Estimated by a model fitted to DFT

SrSn(111) deposited on YOF(01-12) by ML-estimated r2SCAN+rVV10 (remark: this method failed a lab check: work of separation) => work of interfacial separation 0.6 J m-2